Estimates, from a fitted model

compound | ML-estimated formation enthalpy [eV atom⁻¹]
Cu3Sn2O1.3Se0.7: -0.52
Ru2FeAl: -0.32
AlH12O6F3: -1.56
W3Eu2Ba6O18: -3.10
NaRb2I3: -1.63
potassium hexafluorostannate: -2.98
Al8Nb4Eu: -0.41
Li6Ti2O7: -2.73
Mn2Sr5O10: -2.69
CeC2S6: -0.66
NbAl1.9Cu0.1: -0.41
Cd0.75Cu0.25Cr2O4 (Fd-3m, #227): -2.08
Sc2CuO4: -2.99
cesium tetrabromogallate: -1.50
Rh2SrO4: -1.67
TbOF: -4.21
AlCaO3: -3.18
Ge2Pt5: -0.38
Sr3Ge4: -0.59
BaSb4O4: -1.55
EuIr2: -0.58
NaCaAs: -1.02
As3Tb5: -1.36
BiSiS4 (I4_1/amd, #141): -0.54
ZnTa2Eu4O12: -3.26
samarium tritelluride: -1.04
Ru5Sr: 0.15
Dy6Nd2S3O9: -3.69
Ni2PdSe: -0.23
GaCsF4: -3.07
Mg3Ba2F10: -4.00
In7AlO12: -2.09